Machine-learning estimates, not calculations

formula; method; remark; result
I41md TaAs(101) on R-3m Bi2Se3(0001); ML-estimated r2SCAN+rVV10; this method failed a lab check: work of separation; work of separation per unit area 1.14 J m-2
LaS (100) grown on cubic C (100); ML-estimated r2SCAN+rVV10; this method failed a lab check: work of separation; work of separation per unit area 3.01 J m-2
Pd (001)/MoSi2 (110) (molybdenum disilicide structure) stack; ML-estimated r2SCAN+rVV10; this method has passed no lab check, and failed one on pairs that react; interface separation energy 4.25 J m-2
Fe (110) grown on TeO2 (101); ML-estimated r2SCAN+rVV10; this method failed a lab check: work of separation; work of separation per unit area 2.2 J m-2
V2AlC (0001) grown on hexagonal ZnS (0001)A [4H polytype]; ML-estimated r2SCAN+rVV10; this method failed a lab check: work of separation; work of separation per unit area 2.13 J m-2
Re(0001) on ZrO2(111) (baddeleyite structure); ML-estimated r2SCAN+rVV10; this method failed a lab check: a work of adhesion's change between two substrates; interface separation energy 1.61 J m-2
Fm-3m ZrC(100) on Im-3m Ta(110); ML-estimated r2SCAN+rVV10; -; work of separation per unit area 3.6 J m-2
HoTl (111) grown on MoSi2 (110); ML-estimated r2SCAN+rVV10; -; work of separation per unit area 2.55 J m-2
WB (001) grown on CaGa2As2 (11-20); ML-estimated r2SCAN+rVV10; this method failed a lab check: work of separation; work of separation per unit area 1.77 J m-2
Re (0001) grown on LaZn5 (0001); ML-estimated r2SCAN+rVV10; -; work of separation per unit area 3.88 J m-2
hexagonal CdS (0001)B grown on Bi2Te2Se (0001); ML-estimated r2SCAN+rVV10; -; work of separation per unit area 0.35 J m-2
LiBr (110) grown on NaCl (100); ML-estimated r2SCAN+rVV10; -; work of separation per unit area 0.22 J m-2
SrNbO3 (100) grown on YGa2 (10-11); ML-estimated r2SCAN+rVV10; -; work of separation per unit area 2 J m-2
PtCoO2 (01-12) grown on LiZnN (110); ML-estimated r2SCAN+rVV10; this method failed a lab check: work of separation; work of separation per unit area 1.22 J m-2
BaMg2Sb2 (0001) grown on CaO (100); ML-estimated r2SCAN+rVV10; -; work of separation per unit area 0.78 J m-2
AuZn (100) grown on cubic GaN (110); ML-estimated r2SCAN+rVV10; this method failed a lab check: work of separation; work of separation per unit area 2.34 J m-2
Fm-3m TaC(100) on Im-3m Li(100); ML-estimated r2SCAN+rVV10; -; work of separation per unit area 1.62 J m-2
Zn (0001)/NbN (110) (rock salt structure) stack; ML-estimated r2SCAN+rVV10; this method has passed no lab check, and failed one on pairs that react; interface separation energy 2.21 J m-2
PtSe2 (0001) grown on PbS (111); ML-estimated r2SCAN+rVV10; this method failed a lab check: work of separation; work of separation per unit area 0.28 J m-2
HfRu (111) grown on Ar (111); ML-estimated r2SCAN+rVV10; this method failed a lab check: work of separation; work of separation per unit area 0.21 J m-2
TiTc (110) grown on CdSnAs2 (110); ML-estimated r2SCAN+rVV10; this method failed a lab check: work of separation; work of separation per unit area 2.77 J m-2
Pm-3m TmIn3(110) on P63/mmc Mg(0001); ML-estimated r2SCAN+rVV10; -; work of separation per unit area 1.39 J m-2
NdZn (110) grown on Xe (110); ML-estimated r2SCAN+rVV10; this method failed a lab check: work of separation; work of separation per unit area 0.26 J m-2
PtCoO2 (0001) grown on bcc W (100); ML-estimated r2SCAN+rVV10; -; work of separation per unit area 7.06 J m-2